Machine-learning estimates, not calculations

α-Al2O3 in R-3c, Ca_Al-Zn_Al complex by ML-HSE06 (remark: shallow levels aren't counted) → +1/0 charge-state transition energy above the VBM 0.67 eV
zinc-blende GaAs in F-43m, single Nb atom replacing Ga and Y substituting for Ga side by side by estimated HSE06 → binding energy (positive if they attract) (Nb_Ga(+1) + Y_Ga(0) → Nb_Ga–Y_Ga(+1)) 0.1 eV